Surrogate-model predictions

ML-r²SCAN predicts that diffusion of interstitial rhenium in InP (indium phosphide) (1+ charge state) has a migration barrier of 1.19 eV.
estimated r²SCAN predicts that vacancy-mediated copper diffusion on the ruthenium sublattice in Ru (ruthenium) has a migration barrier of 2.08 eV.
estimated r²SCAN gives K migration by the vacancy mechanism in ZrN [Fm-3m] (rock-salt, on N's site, paired with a vacancy of N) a migration barrier of 3.29 eV.
estimated r²SCAN gives vacancy-mediated iron diffusion on the gallium sublattice in GaN (gallium nitride) (2- charge state) a migration barrier of 2.15 eV.
surrogate r²SCAN gives diffusion of interstitial arsenic in β-silicon nitride [No. 176] (3+ charge state) a migration barrier of 0.25 eV.
estimated r²SCAN predicts that vacancy-mediated cadmium diffusion on the carbon sublattice in 3C-silicon carbide [No. 216] (2+ charge state) has a migration barrier of 5.5 eV.
ML-predicted r²SCAN predicts that diffusion of interstitial chromium in ZnO (zinc oxide) (1+ charge state) has a migration barrier of 0.72 eV.
ML-estimated r²SCAN predicts that Lu migration by the interstitial mechanism in ZrO2 [P42/nmc] (tetragonal, charge +3) has a migration barrier of 2.47 eV.